Rough figures, taken from calculations and perturbed at random.

What does approximate r2SCAN give for the upper-bound estimate of the three-dimensional migration energy barrier of In_i migration in trigonal GeO2 (germanium(IV) oxide) (P3121, no. 152, α-quartz, +1 charge state) (remark: The lowest form's or the saddle's largest moves, in the smaller cell and then in HSE06, add up to over 0.8 Å, so HSE06's value is less sure)? 1.94 eV.
At the approximate HSE06 with spin–orbit coupling level, the valence band lineup (ZnSe0.6875Te0.3125 measured from Zn0.1875Mg0.8125S) for the ZnSe1−xTex (x = 0.3125)/ZnxMg1−xS (x = 0.1875) interface, (001) orientation, at the in-plane lattice constant of GaAs is 1.85 eV.
The approximate HSE06 number for the (3−/−) level relative to the valence band maximum of a substitutional W impurity at the Hf site in monoclinic HfZrO4 (hafnium zirconate) (Pc, no. 7, an ordered alloy) (remark: some electrons of W_Hf(-3) may be the host's own) is 5.25 eV.
For the PbO/HfS3 vdW heterojunction, the approximate r2SCAN+rVV10 with HSE06 band edges conduction band lineup (PbO measured from HfS3) is about 2.50 eV.
System: vacancy-assisted diffusion of substitutional Mn on Ta sites in cubic TaC (tantalum(IV) carbide) (Fm-3m, no. 225, rock-salt) (remark: The lowest form has the vacancy as far from the guest as the definition allows, so they may repel, and be kept together only by the definition); functional: approximate r2SCAN; migration barrier in all three dimensions: 4.7 eV.
Evaluating the pairing energy (neutral pair from neutral constituents, positive = bound) for the C-H pair (C_B–H_i) in zinc-blende boron nitride with approximate HSE06 gives 4.2 eV.
Within approximate r2SCAN, the diffusional activation energy for vacancy-assisted diffusion of substitutional Sn on Ti sites in hexagonal Ti (titanium) (P63/mmc, no. 194, hcp) comes to 2.68 eV.
For orthorhombic Cu2GeTe3 (010) on tetragonal Pb2ZrTiO6 (100) [perovskite (110)] (remark: this method failed a lab check: a barrier's change between two metals on one substrate), we find the approximate r2SCAN+rVV10 with HSE06 band edges EF − Ev at the interface to be about 2.76 eV.
In the approximate r2SCAN+rVV10 description of orthorhombic Ag2O3 (110) on hexagonal Si3N4 (10-10), the interface separation energy is 2.64 J/m2.
For K_i migration in trigonal GeO2 (germanium(IV) oxide) (P3121, no. 152, α-quartz, +1 charge state), the upper-bound estimate of the three-dimensional migration energy barrier at the approximate r2SCAN level of theory is 1.85 eV.
Our approximate HSE06 with spin–orbit coupling estimate of the valence band lineup (In0.25Al0.75N measured from In0.375Ga0.625N) for the InxAl1−xN (x = 0.25)/InxGa1−xN (x = 0.375) interface, (0001) orientation, at the in-plane lattice constant of ZnO (remark: this method failed a lab check: barrier for holes) is -0.50 eV.
At the approximate HSE06 level, the (2−/0) level's depth below the conduction band minimum for the Al-N pair (Al_Ge–N_Ge) in diamond-cubic germanium (Fd-3m, no. 227) is about 0.29 eV.
Evaluating the interfacial segregation energy relative to bulk In0.5Ga0.5P for B in place of Al, Ga or In at the interface of In0.5Al0.5P on In0.5Ga0.5P(001) (1.55×10¹⁴ per cm²) with approximate r2SCAN gives about -0.05 eV.
